Estimated by a model fitted to DFT

cubic Fe3O4(100)/orthorhombic Ba2In2O5(100) by ML-predicted r2SCAN+rVV10 (remark: this method failed a lab check: work of separation) → work of separation 2.37 J/m²